Formula; Space group; Method; Remark; Result
SnS3; P-1; ML-r2SCAN+rVV10; -; bulk modulus 23.9 GPa
Sr15Y16SnO40; P1; ML-GW (G0W0@r2SCAN); -; predicted band gap 4.24 eV
In0.4375Al0.1875Ga0.375As0.25P0.75/InxGa1−xP (x = 0.375) heterostructure, (110) orientation, at the in-plane lattice constant of Ge; -; ML-HSE06 + SOC; this method failed a lab check; hole barrier from the first layer into the second 0.06 eV
stack with a mixed oxide of molybdenum (75%) and cerium (25%) between amorphous SiO2 and amorphous HfO2; -; ML-r2SCAN; "a learned potential made the glass; this method failed a lab check; the HfO2 is largely crystalline"; threshold shift -0.395 V